compound  space group  method  result
Pt₂Ir₂Ge(0001) surface  #164  ML-DFT-r2SCAN  DFT-r2SCAN adsorption energy of atomic carbon 3.2 eV
ordered Ba₀.₂₅Sr₀.₇₅S(102) surface  #123  ML-RPBE  adsorption energy of CO calculated with the RPBE functional -0.2 eV
Ta₂Nb₆W(105) surface  #139  an ML model of the study of adsorption in HSE06 (starting from r²SCAN's structures)  energy of adsorption of H₂O from the Heyd–Scuseria–Ernzerhof (HSE06) functional -0.8 eV
TiTa₆Re₅(210) surface  #65  ML-RPBE  DFT (RPBE) adsorption energy for O* -2.2 eV